These calculated values have been blurred a little, so none is exact

{"compound": "quartz (SiO2)", "space_group": "P3221", "system": "nearest-neighbour pair of C occupying one Si site and a single Ga atom replacing Si", "method": "approximate HSE06", "remark": "the host may rearrange around C_Si–Ga_Si(+1)", "pair binding energy for a Fermi level at the valence band's top [eV]": 0.57}
{"compound": "HfSiO4", "space_group": "I41/amd", "system": "Si replacing a Hf atom next to a vacant Hf site", "method": "approximate HSE06", "remark": "the host may rearrange around Si_Hf–v_Hf(+1)", "+1/0 ionization level above the VBM [eV]": 0.18}
{"compound": "antiferrodistortive SrTiO3", "system": "Mg-on-Ti substitution with a single La atom replacing Sr as its nearest neighbour", "method": "approximate HSE06", "remark": "sensitive to the host's soft mode; the perfect host can distort, which the reference lacks; the host may rearrange around La_Sr–Mg_Ti(+1); the host may rearrange around Mg_Ti(0)", "binding energy of the complex formed via La_Sr(+1) + Mg_Ti(0) → La_Sr–Mg_Ti(+1) [eV]": 0.16}
{"compound": "zinc-blende CdTe", "space_group": "F-43m", "system": "Br-on-Te substitution and a vacant Cd site on neighbouring sites", "method": "approximate HSE06", "pair binding energy (Br_Te(+1) + v_Cd(0) → Br_Te–v_Cd(+1)) [eV]": 0.66}
{"compound": "theta-Al2O3", "system": "first-neighbour pair formed by Hf occupying one Al site and Hf substituting for Al", "method": "approximate HSE06", "binding energy of the neutral pair [eV]": 0.96}
{"compound": "C-type Y2O3", "system": "Al on Y's site next to Si on Y's site", "method": "approximate HSE06", "neutral complex dissociation energy [eV]": 0.81}
{"compound": "wurtzite GaN", "space_group": "P63mc", "system": "nearest-neighbor pair of a Li_Ga substitution and In in place of one Ga atom", "method": "approximate HSE06", "energy lowering upon pairing, In_Ga(0) + Li_Ga(0) → In_Ga–Li_Ga(0) [eV]": 0.34}
{"compound": "hexagonal La2O3", "space_group": "P-3m1", "system": "Sr on La's site next to interstitial H", "method": "approximate HSE06", "neutral binding energy [eV]": 4.36}
{"compound": "HfZrO4", "space_group": "Pc", "system": "one Al atom in place of a host Zr atom paired with Ga on the Hf sublattice at nearest-neighbour distance, an ordered alloy", "method": "approximate HSE06", "remark": "the host may rearrange around Al_Zr–Ga_Hf(0)", "binding energy, neutral complex from neutral partners [eV]": 0.94}
{"compound": "Rh", "system": "In on the Rh site paired with a Rh vacancy, fcc", "method": "approximate r2SCAN", "rate-limiting migration barrier (in all three dimensions) [eV]": 2.05}
{"compound": "anatase TiO2", "space_group": "I41/amd", "system": "Y on Ti's site next to Y on Ti's site", "method": "approximate HSE06", "binding energy (positive if they attract) (Y_Ti(0) + Y_Ti(0) → Y_Ti–Y_Ti(0)) [eV]": 0.32}
{"compound": "rutile GeO2", "system": "As on Ge's site next to a vacancy of Ge", "method": "approximate HSE06", "remark": "the host may rearrange around As_Ge–v_Ge(0); As_Ge–v_Ge can rearrange into a lower defect; v_Ge(0) can rearrange into a lower defect; the host may rearrange around v_Ge(0); v_Ge can rearrange into a lower defect", "binding energy (positive if they attract) (between neutral defects) [eV]": 3.26}